Machine-learning estimates, not calculations

ML-estimated r2SCAN+rVV10 gives Li3P(10-10) [P63/mmc] deposited on CsBr(110) [Pm-3m] a work of separation W_sep of 0.31 J/m^2.